Estimates, from a fitted model

# ML-estimated incompressibility [GPa]; ML-estimated thermal conductivity [W/(m K)]; ML-estimated Debye characteristic temperature [K]; ML-estimated highest phonon frequency ω_max [cm⁻¹]
ErZrGa = 80 6.0 290 218
orthorhombic FeSCl (Pmmn) = 26 5.8 250 448
K₂Sm₂Gd₂Ir₂Se₁₁ = 51 1.16 190 241
PN = 59 48.0 530 961
Ba13Co6Cl12S2 = 31 0.81 190 296
SnCl₁.₈I₀.₂ = 24 0.60 160 257
Ni₂OSeO₃ = 120 3.99 460 788
Ti2CSe (P63/mmc) = 170 21.6 620 593
orthorhombic ErSn₄Mo (Pbam) = 80 9.8 240 223
Ni4Sb11.2Sn0.8 = 90 16.9 260 225
Ti₅SnP₂ = 140 6.4 400 436
MgZn7Se8 = 62 4.80 270 298
NaH₃ = 13 4.08 430 1766
GdCaO₃ = 110 3.68 400 596
Na₆RuSi₄O₁₃ = 69 2.56 480 1034
Ag₈S₅ = 60 0.409 180 282
Mg(P₂Ru₃)₂ = 220 10.5 380 480
Mn₅N₆ = 140 16.8 560 699
KLi3 = 8 50 210 287
Y0.22Eu0.78Pt3S4 (Pm-3n) = 130 2.87 230 383
Ca₂PrZn₂ = 32 19.1 210 180
TcYb₀.₇₅Bi₂.₂₅O₈ = 65 1.55 260 892
Er₂Zr₂O₇ = 170 1.89 510 786
LiSi₃BO₈ = 80 3.12 670 1322